A fitted model's guesses for real and hypothetical materials (not calculations):

| Formula | Symmetry | Case | Method | Remark | Result |
|---|---|---|---|---|---|
| Co3CuGe2O6 | No. 2 | V_{O} migration, ion charge: -2, path: the easiest | ML-r²SCAN on a learned potential's paths | - | migration barrier 0.86 eV |
| amorphous Sc0.9Ba0.1O1.45 on GaN | - | - | ML-r²SCAN with hybrid band edges | a learned potential made the glass; this method failed a lab check | electron barrier 1.83 eV |